# Predictions of a model fitted to DFT for materials that may not exist (not simulated directly)

[an ML model of a dielectric-dependent hybrid + SOC] β-Al₀.₂₅In₀.₂₅Ga₁.₅O₃/β-In₀.₅Al₁.₅O₃ heterojunction on a (010) β-AlGaO₃ substrate (remark: this method failed a lab check): valence band offset ΔE_v (positive if lower in β-Al₁.₅In₀.₅O₃) = 0.27 eV
[an ML model of a dielectric-dependent hybrid + SOC] KSb₀.₂₅Ta₀.₇₅O₃/LaIn₀.₅Al₀.₅O₃ heterojunction on a (001) KTaO₃ substrate (remark: this method failed a lab check): valence band offset ΔE_v (positive if lower in LaAl₀.₅In₀.₅O₃) = -0.25 eV
[an ML model of a dielectric-dependent hybrid + SOC] AgNbO3/KNbO3 on NaTa0.25Sb0.75O3(001) (remark: this method failed a lab check): valence band offset ΔE_v (positive if lower in KNbO₃) = 1.02 eV
[an ML model of a dielectric-dependent hybrid + SOC] BaGeO3/AgTa0.75Nb0.25O3 on SrHfO3(001) (remark: this method failed a lab check): valence band offset ΔE_v (positive if lower in AgTa₀.₇₅Nb₀.₂₅O₃) = -0.29 eV